Estimates for ideal, clean interfaces

| compound | theory | remark | work of separation [J m⁻²] |
|---|---|---|---|
| film of Fe₂B (001) on Ta₂Ni (101) | ML-estimated r2SCAN+rVV10 | - | 5 |
| film of Ca₂Al₂O₅ (010) on rhombohedral Ga₂O₃ (011̄2) | ML-estimated r2SCAN+rVV10 | - | 2.02 |
| film of NbRuSb (100) on Cu₂CdSnTe₄ (001) | ML-estimated r2SCAN+rVV10 | - | 2.1 |
| film of Cu₂O (111) on AgGaSe₂ (103) | ML-estimated r2SCAN+rVV10 | - | 1.12 |
| film of HfC (100) on MgSiN₂ (100) | ML-estimated r2SCAN+rVV10 | this method failed a lab check: work of separation | 1.58 |
| film of LaBi (100) on NaBr (100) | ML-estimated r2SCAN+rVV10 | this method failed a lab check: work of separation | 0.27 |
| Be (0001)/LiGaO₂ (100) interface | ML-estimated r2SCAN+rVV10 | this method failed a lab check: a work of adhesion's change between two substrates | 1.8 |
| Im-3m Ir3Ge7(110) on R-3m KYS2(10-14) | ML-estimated r2SCAN+rVV10 | this method failed a lab check: work of separation | 0.84 |
| film of SrGa₄ (103) on LaRh (010) | ML-estimated r2SCAN+rVV10 | - | 1.59 |
| Pm-3m NdCd(100) on P-6m2 MoP(10-10) | ML-estimated r2SCAN+rVV10 | - | 2.64 |
| film of TiAl (001) on tetragonal YSi₂ (001) | ML-estimated r2SCAN+rVV10 | - | 5.02 |
| Pnnm RuP2(010) on P-3m1 Ba3MgNb2O9(0001) | ML-estimated r2SCAN+rVV10 | - | 0.64 |
| P63/mmc AuSn(0001) on P63/mmc La(0001) | ML-estimated r2SCAN+rVV10 | - | 3.26 |
| film of ThN (100) on TiGe₂ (010) | ML-estimated r2SCAN+rVV10 | - | 1.83 |
| P4132 Nb3Al2C(110) on Fd-3m Ge(110) | ML-estimated r2SCAN+rVV10 | this method failed a lab check: work of separation | 2.73 |
| film of tetragonal BaTiO₃ (100) on Mg₂Sn (111) | ML-estimated r2SCAN+rVV10 | - | 1.46 |
| F-43m CuI(100) on P-4m2 AlInAs2(100) [zincblende (110)] | ML-estimated r2SCAN+rVV10 | - | 0.65 |
| R-3 SbI3(0001) on P63/mmc SrCuAs(0001) | ML-estimated r2SCAN+rVV10 | - | 0.82 |
| film of Dy (101̄0) on IrGe (101) | ML-estimated r2SCAN+rVV10 | - | 3.64 |
| film of TaB₂ (101̄2) on BaZnO₂ (011̄2) | ML-estimated r2SCAN+rVV10 | this method failed a lab check: work of separation | 1.91 |
| film of CuAl (101̄) on Ti₃AlN (111) | ML-estimated r2SCAN+rVV10 | - | 3.18 |
| film of Rh (111) on CsF (110) | ML-estimated r2SCAN+rVV10 | this method failed a lab check: work of separation | 0.58 |
| Cr (110)/Si-terminated W₅Si₃ (110) interface | ML-estimated r2SCAN+rVV10 | this method has passed no lab check, and failed one on pairs that react | 3.62 |
| P4/nmm LaOBr(001) on Fm-3m AgBr(100) | ML-estimated r2SCAN+rVV10 | - | 0.46 |
| film of Ti₃Al (0001) on hexagonal La (0001) | ML-estimated r2SCAN+rVV10 | - | 2.65 |
| film of CuAl₂ (211) on CaCl₂ (110) | ML-estimated r2SCAN+rVV10 | this method failed a lab check: work of separation | 0.38 |
| film of KCl (100) on HfS₂ (0001) | ML-estimated r2SCAN+rVV10 | - | 0.23 |
| film of ZrIr₃ (111) on Rb₂S₅ (001) | ML-estimated r2SCAN+rVV10 | this method failed a lab check: work of separation | 2.07 |
| Sn (100)/LaB₆ (111) interface | ML-estimated r2SCAN+rVV10 | this method has passed no lab check, and failed one on pairs that react | 0.93 |
| film of Co₂MnSi (110) on MgGeP₂ (001) | ML-estimated r2SCAN+rVV10 | this method failed a lab check: work of separation | 2.44 |
| film of BaZrO₃ (110) on Cu₂HgSiTe₄ (001) | ML-estimated r2SCAN+rVV10 | - | 0.71 |
| film of ThGe (100) on InP (100) | ML-estimated r2SCAN+rVV10 | this method failed a lab check: work of separation | 1.64 |